Values estimated by a neural network for real and hypothetical materials:

According to ML-HSE06, Sr4Ta2AlTlO12 (space group R-3, rhombohedral) has an estimated electronic band gap of 4.4 eV. At the ML-HSE06 level, Y2ZrGeTe6 (space group Cm) shows an estimated electronic band gap of 0.9 eV. At the ML-HSE06 level, Y3Ti4Bi5S14O14 (space group P1) shows an estimated electronic band gap of 1.5 eV. At the ML-HSE06 level, C19H13Br2N3O2 (space group C2/c) shows an estimated electronic band gap of 3.5 eV. At the ML model of an optimally tuned hybrid with spin-orbit coupling level, CdGeSi3O9 (space group P-6c2, hexagonal) shows an estimated electronic band gap of 7.1 eV. At the ML-G0W0 with spin-orbit coupling level, Ca2Y2S5 (space group P-3m1, trigonal) shows an estimated electronic band gap of 3.7 eV. According to ML-GW (G0W0 from r²SCAN), K7RbP4O14 (space group Amm2) has an estimated electronic band gap of 8.1 eV. According to ML-GW (G0W0 from HSE06), Li4HgO3 (space group P-1, triclinic) has an estimated electronic band gap of 4.6 eV.